Rough figures, taken from calculations and perturbed at random

1. cubic Y2O3 (Ia-3), fluorine substituting for oxygen paired with an oxygen vacancy: approximate HSE06 (remark: at or just beyond a band edge in HSE06) energy of the -2/-3 transition above the valence band top 5.87 eV
2. HfZrO4 (Pc), F on O's site next to W on Hf's site, an ordered alloy: approximate HSE06 energy of the 0/-1 transition above the valence band top 4.7 eV
3. HfO2 (Pca21), Ta on Hf's site next to interstitial H: approximate HSE06 thermodynamic -2/-3 level above the valence band 5.46 eV
4. α-Al2O3 (R-3c), O_i-O_i pair: approximate HSE06 ε(0/-2) referenced to the valence band edge 3.81 eV